Surrogate-model predictions

With ML-estimated HSE06, we obtain for a Te atom occupying an O lattice site neighboring a Na interstitial defect in monoclinic HfO₂ (P2₁/c, monoclinic) (remark: shallow levels aren't counted) a transition level above valence band (+1/-1) of 5.22 eV.